Learned estimates of DFT results (not first-principles results)

Calculations on MnAs on diamond(100) with ML-r²SCAN with HSE06 band edges (remark: this method failed a lab check) yield a φBn of 4.15 eV.
With ML-r²SCAN with HSE06 band edges, we obtain for TiNi on CdS(0001) (remark: this method failed a lab check) a φBn of -0.25 eV.
Calculations on VIr on GaAs(110) with ML-r²SCAN with HSE06 band edges (remark: this method failed a lab check) yield a φBn of 0.53 eV.
With ML-r²SCAN with HSE06 band edges, we obtain for VP4 on Si(110) (remark: this method failed a lab check) a φBn of 0.36 eV.
With ML-r²SCAN with HSE06 band edges, we obtain for YSe on GaN(10-10) (remark: this method failed a lab check) a φBn of 0.84 eV.
Calculations on AuCu on AlSb(001) with ML-r²SCAN with HSE06 band edges (remark: this method failed a lab check) yield a φBn of 1.00 eV.
Calculations on Sc5Si3 on Si(110), with segregated B with ML-r²SCAN with HSE06 band edges (remark: this method failed a lab check) yield a φBn of 0.31 eV.
Calculations on PdPb2 on AlN(000-1) with ML-r²SCAN with HSE06 band edges (remark: this method failed a lab check) yield a φBn of 3.75 eV.
Calculations on Ti4P3 on InP(100) with ML-r²SCAN with HSE06 band edges (remark: this method failed a lab check) yield a φBn of 0.39 eV.
With ML-r²SCAN with HSE06 band edges, we obtain for Hf5Si3 on InGaP2(110) (remark: this method failed a lab check) a φBn of 0.77 eV.
With ML-r²SCAN with HSE06 band edges, we obtain for YAu on BAs(001) (remark: this method failed a lab check) a φBn of 1.06 eV.
With ML-r²SCAN with HSE06 band edges, we obtain for RhSn on Si(100) (remark: this method failed a lab check) a φBn of 0.63 eV.
With ML-r²SCAN with HSE06 band edges, we obtain for WIr on InGaP2(110) (remark: this method failed a lab check) a φBn of 0.76 eV.
Calculations on Cr3Ga on ZnO(000-1) with ML-r²SCAN with HSE06 band edges (remark: this method failed a lab check) yield a φBn of -0.06 eV.
Calculations on RuZn3 on ZnO(000-1) with ML-r²SCAN with HSE06 band edges (remark: this method failed a lab check) yield a φBn of 0.01 eV.
Calculations on TiRh3 on Ga2AsP(110) with ML-r²SCAN with HSE06 band edges (remark: this method failed a lab check) yield a φBn of 1.02 eV.
With ML-r²SCAN with HSE06 band edges, we obtain for LuSi on N-terminated diamond(110) (remark: this method failed a lab check) a φBn of 2.69 eV.
With ML-r²SCAN with HSE06 band edges, we obtain for VPd3 on InAs(110) (remark: this method failed a lab check) a φBn of -0.37 eV.
Calculations on TiCu2Al on Ga2AsP(001) with ML-r²SCAN with HSE06 band edges (remark: this method failed a lab check) yield a φBn of 0.84 eV.
With ML-r²SCAN with HSE06 band edges, we obtain for V3Sn on AlSb(001) (remark: this method failed a lab check) a φBn of 1.04 eV.
With ML-r²SCAN with HSE06 band edges, we obtain for CaMg2 on AlN(0001) (remark: this method failed a lab check) a φBn of 2.43 eV.
With ML-r²SCAN with HSE06 band edges, we obtain for Hf4CuSi4 on AlN(0001) (remark: this method failed a lab check) a φBn of 2.42 eV.
With ML-r²SCAN with HSE06 band edges, we obtain for Ru2Si on ZnO(10-10) (remark: this method failed a lab check) a φBn of -0.12 eV.
Calculations on LaOs2 on Ge(110) with ML-r²SCAN with HSE06 band edges (remark: this method failed a lab check) yield a φBn of 0.59 eV.
Calculations on TiB2 on 4H-SiC(0001) with ML-r²SCAN with HSE06 band edges (remark: this method failed a lab check) yield a φBn of 0.88 eV.
Calculations on NiSi2 on GaN(000-1) with ML-r²SCAN with HSE06 band edges (remark: this method failed a lab check) yield a φBn of 0.06 eV.
With ML-r²SCAN with HSE06 band edges, we obtain for NbCr2 on H-terminated diamond(100) (remark: this method failed a lab check) a φBn of 4.15 eV.
With ML-r²SCAN with HSE06 band edges, we obtain for Cr3Ga on c-BN(001) (remark: this method failed a lab check) a φBn of 3.23 eV.
Calculations on ErPt3 on Si(111), with segregated F with ML-r²SCAN with HSE06 band edges (remark: this method failed a lab check; 4f levels left out) yield a φBn of 0.65 eV.
Calculations on Sc3FeC4 on c-BN(001) with ML-r²SCAN with HSE06 band edges (remark: this method failed a lab check) yield a φBn of 3.18 eV.
With ML-r²SCAN with HSE06 band edges, we obtain for Ti2Ga on β-Ga2O3(-201) (remark: this method failed a lab check) a φBn of -0.26 eV.
With ML-r²SCAN with HSE06 band edges, we obtain for TiAl3 on GaN(0001) (remark: this method failed a lab check) a φBn of 0.34 eV.